Surrogate-model predictions

formula, space group, system, method, remark, result
β-gallium oxide, -, "He diffusing interstitially, neutral", ML-HSE, -, migration barrier 0.5 eV
diamond cubic Si, Fd-3m, S on Si's site next to interstitial Fe, ML-predicted HSE, -, E_bind (energy released on pairing) for S(Si)^• + Fe(i)^× -> (S(Si)–Fe(i))^• 0.73 eV
4H-silicon carbide, -, Lu(C)-Be(Si) pair, ML-estimated HSE, -, E_bind (energy released on pairing) for Be(Si)′′ + Lu(C)^• -> (Be(Si)–Lu(C))′ 2.88 eV
HfO2, Pca21, In on Hf's site next to Lu on Hf's site, ML-predicted HSE, shallow levels aren't counted, donor level (+/0) above Ev 0.44 eV
monoclinic zirconia, -, H(i)-Ba(Zr) pair, estimated HSE, shallow levels aren't counted, transition level (+/-) above Ev 1.44 eV
low quartz (silica), -, Zn(Si)-P(Si) pair, ML-predicted HSE, shallow levels aren't counted, donor level (+/0) above Ev 0.86 eV
beta-Si3N4, P63/m, Fe on Si's site next to Nb on Si's site, surrogate HSE, -, E_bind (energy released on pairing) for Fe(Si)′′ + Nb(Si)′ -> (Fe(Si)–Nb(Si))′′′ -0.37 eV
theta-alumina, C2/m, N(O)-Ge(Al) pair, ML-estimated HSE, shallow levels aren't counted, donor level (+/0) above Ev 1.5 eV
bixbyite indium oxide, -, "Ni diffusing interstitially, neutral", surrogate HSE, -, migration barrier 1 eV
HfZrO4, Pc, "La on Zr's site next to a vacancy of Hf, an ordered alloy", surrogate HSE, shallow levels aren't counted, double acceptor level (-/2-) above Ev 1.89 eV
wurtzite gallium nitride, P63mc, Li(i)-S(N) pair, estimated HSE, -, E_bind (energy released on pairing) for neutral pair from neutral constituents -0.42 eV
bixbyite scandium oxide, -, "diffusion of the Be(Sc)-Va(Sc) complex, -4 charge state", ML-predicted HSE, -, migration barrier 1.98 eV